TiSnW2O10 (R3c) | ML-r2SCAN+rVV10 | estimated E_gap 3.21 eV
PdSnSe4 (C2/m) | ML-r2SCAN+rVV10 | estimated E_gap 0.07 eV
titanium carbide Ti8C (P1, #1) | ML-r2SCAN | estimated E_gap 0.00 eV
H3SnSb (P2_1/m, #11) | ML-r2SCAN | estimated E_gap 0.07 eV
BeTh3N4 (Pm-3m) | ML-r2SCAN | estimated E_gap 0.00 eV
potassium manganese vanadium fluoride KMnVF6 (Imma, #74) | ML-r2SCAN+U | estimated E_gap 1.55 eV
Zr9AgSe11O12 (P-3m1, #164) | ML-r2SCAN+rVV10 | estimated E_gap 0.00 eV
Lu5Si3P (P6_3/mcm, #193) | ML-r2SCAN | estimated E_gap 0.00 eV